Estimated by a model fitted to DFT

* CrB4(100)/CoSn(10-10) junction: estimated r2SCAN+rVV10 work of separation 4.11 J/m²
* HfN(100)/ZrB12(100) junction: estimated r2SCAN+rVV10 work of separation 2.86 J/m²
* I4/mcm W2B(001) on P63/mcm Hf5Ge3(10-10): estimated r2SCAN+rVV10 work of separation 4.94 J/m²
* R-3m KHoS2(10-14) on Cmc21 Sr2Nb2O7(010): estimated r2SCAN+rVV10 work of separation 0.81 J/m²
* W2C(101)/LaSn3(111) junction: estimated r2SCAN+rVV10 work of separation 2.97 J/m²
* Fm-3m SnF3(100) on Fm-3m NaCl(100): estimated r2SCAN+rVV10 work of separation 0.31 J/m²
* R-3m PtCoO2(01-12) on Cmcm HfSi2(010): estimated r2SCAN+rVV10 work of separation 3.36 J/m²
* AlB2-type YSi2(11-20)/CrB(111) junction: estimated r2SCAN+rVV10 work of separation 2.66 J/m²
* Ti3O(0001)/Ca3VN3(010) junction: estimated r2SCAN+rVV10 (remark: this method failed a lab check: work of separation) work of separation 1.92 J/m²
* VRh3(100)/LaCuO2(01-12) junction: estimated r2SCAN+rVV10 (remark: this method failed a lab check: work of separation) work of separation 2.28 J/m²
* Ta3Al2C(100)/TmIn3(100) junction: estimated r2SCAN+rVV10 work of separation 2.93 J/m²
* Pnnm CrB4(100) on F-43m InP(110): estimated r2SCAN+rVV10 (remark: this method failed a lab check: work of separation) work of separation 2.43 J/m²
* CuZn(110) on a B-terminated YB2(0001) substrate: estimated r2SCAN+rVV10 (remark: this method has passed no lab check, and failed one on pairs that react) work of separation 3.99 J/m²
* hexagonal CuAlO2(11-20)/GdTaO4(001) junction: estimated r2SCAN+rVV10 work of separation 1.94 J/m²
* LuPd(100)/MnSb(10-10) junction: estimated r2SCAN+rVV10 work of separation 2.45 J/m²
* TaN(10-10) (P-62m)/SrPd5(10-10) junction: estimated r2SCAN+rVV10 work of separation 4.28 J/m²
* I4/mmm TiH2(101) on I4/mmm Sr2TiO4(001): estimated r2SCAN+rVV10 (remark: this method failed a lab check: work of separation) work of separation 0.9 J/m²
* PtSe2(0001)/hexagonal ZnS(10-10) junction: estimated r2SCAN+rVV10 (remark: this method failed a lab check: work of separation) work of separation 0.39 J/m²
* Zr2Si(101)/TlInTe2(110) junction: estimated r2SCAN+rVV10 (remark: this method failed a lab check: work of separation) work of separation 1.82 J/m²
* Al(111)/Ta3B2(110) junction: estimated r2SCAN+rVV10 work of separation 4.18 J/m²
* Ca3BiN(110)/CuInSe2(110) junction: estimated r2SCAN+rVV10 work of separation 1.12 J/m²
* Pd3S(111)/TaO2(110) junction: estimated r2SCAN+rVV10 work of separation 1.88 J/m²
* HfSi2(010)/HfSiS(001) junction: estimated r2SCAN+rVV10 work of separation 2.3 J/m²
* ScSb(100)/rhombohedral BaTiO3(11-20) junction: estimated r2SCAN+rVV10 (remark: this method failed a lab check: work of separation) work of separation 1.32 J/m²
* Cu(110)/BaAu2O4(100) junction: estimated r2SCAN+rVV10 (remark: this method failed a lab check: work of separation) work of separation 2.87 J/m²
* Ti2O(0001)/PdTe(0001) junction: estimated r2SCAN+rVV10 work of separation 3.88 J/m²
* NiSi2(110)/rhombohedral LaAlO3(11-20) junction: estimated r2SCAN+rVV10 (remark: this method failed a lab check: work of separation) work of separation 1.47 J/m²
* NbSe2(0001)/Pd5B2(201) junction: estimated r2SCAN+rVV10 work of separation 1.41 J/m²
* K(110) on a VB(101) substrate: estimated r2SCAN+rVV10 (remark: this method has passed no lab check, and failed one on pairs that react) work of separation 1.17 J/m²
* Sr2Nb5O9(001)/CdSiAs2(110) junction: estimated r2SCAN+rVV10 (remark: this method failed a lab check: work of separation) work of separation 1.08 J/m²
* RhTe(10-11)/Sr(0001) junction: estimated r2SCAN+rVV10 work of separation 2.15 J/m²
* La(001) on W-ended W2B(001) (CuAl2 structure): estimated r2SCAN+rVV10 (remark: this method has passed no lab check, and failed one on pairs that react) work of separation 2.99 J/m²